A (0 1 0) slab of orthorhombic In6MgCa5 [Immm] was studied in ML-r²SCAN, where its workfunction equals 3.33 eV.
The (310) surface of HgBi3 [Pm-3m] was studied in ML-r²SCAN, where its workfunction equals 4.12 eV.
A (1 1 0) slab of tetragonal Cu3Hf2 [I4/mmm] was studied in ML-r²SCAN+rVV10, where its workfunction equals 4.35 eV.
A (0 0 1) slab of tetragonal SnCo5Y3N2 [I4/mmm] was studied in ML-r²SCAN+rVV10, where its workfunction equals 3.00 eV.